Estimates, from a fitted model

# ML-estimated bandgap [electron volts]; ML-estimated Debye temperature [K]; ML-estimated formation enthalpy [eV/atom]
Tl<sub>3</sub>Sb<sub>3</sub>Se<sub>10</sub>: 1.1 142 -0.24
K0.05Rb0.95H: 4.7 189 -0.27
CsNa2As: 0.70 174 -0.50
SrTeMo<sub>2</sub>O<sub>9</sub>: 3.1 305 -2.09
CsPbI<sub>0.39</sub>Br<sub>2.61</sub>: 2.3 117 -1.37
Sb<sub>1.8</sub>Bi<sub>0.2</sub>Se<sub>3</sub>: 1.0 175 -0.26
BaLi<sub>2</sub>SiS<sub>4</sub>: 4.2 315 -1.64
Bi2S0.03Se2.97: 0.35 178 -0.28
barium sodium praseodymium sulfide BaNaPrS<sub>3</sub>: 3.2 262 -2.15
holmium lutetium vanadium oxide Ho<sub>0.34</sub>Lu<sub>0.66</sub>VO<sub>4</sub>: 3.7 409 -3.15
Tl<sub>0.78</sub>In<sub>0.8</sub>Ge<sub>0.22</sub>Se<sub>2</sub>: 1.9 147 -0.54
CaB<sub>5.64</sub>P<sub>0.36</sub>: 1.3 877 -0.48
sodium gallium nitride Na<sub>3</sub>GaN<sub>2</sub>: 1.7 432 -0.33
silver mercury gallium sulfide AgHg<sub>2</sub>GaS<sub>4</sub>: 1.4 192 -0.41
Sm<sub>4</sub>N<sub>2</sub>O<sub>3</sub>: 2.1 343 -2.88
PbSe<sub>0.9</sub>S<sub>0.1</sub>O<sub>3</sub>: 3.9 215 -1.18